# ML estimates for real and hypothetical materials (not first-principles results)

Crystal & Space group & Method & States at the Fermi level [per eV per atom] \\
\hline
cubic ScPtCo4 & F-43m, no. 216 & ML-r²SCAN & 0.8 \\
monoclinic CaNiIrP2 & P21/m, no. 11 & ML-r²SCAN & 0.51 \\
Mg6NbV3Rh2Au4 & Pn-3 & ML-r²SCAN & 0.50 \\
tetragonal PtGa9Al2 & P4/mmm, no. 123 & ML-r²SCAN & 0.34 \\
hexagonal Y5CuBi3 & P63/mcm, no. 193 & ML-r2SCAN+rVV10 & 0.8 \\
orthorhombic ZnGePd2Au & Ima2, no. 46 & ML-r²SCAN & 0.30 \\
monoclinic InSrSn & C2/m, no. 12 & ML-r²SCAN & 0.19 \\
orthorhombic LaGeY2 & Ama2, no. 40 & ML-r²SCAN & 0.60 \\
Fe5As4Zn & P4/mmm & ML-r²SCAN & 0.39 \\
hexagonal Li3Rh2 & P63/mmc, no. 194 & ML-r²SCAN & 0.36 \\
AuPt3Si2 & Imm2 & ML-r²SCAN & 0.22 \\
tetragonal Yb2Pt2In & P4/mbm, no. 127 & ML-r²SCAN & 1.0 \\
tetragonal Ta2CoRh9 & P4/mmm, no. 123 & ML-r²SCAN & 0.67 \\
orthorhombic La2Rh3Zn2 & Cmcm, no. 63 & ML-r²SCAN & 0.45 \\
Bi2Cu9Ga & P4/mmm & ML-r²SCAN & 0.31 \\
VSb2 & Cmmm & ML-r²SCAN & 0.24 \\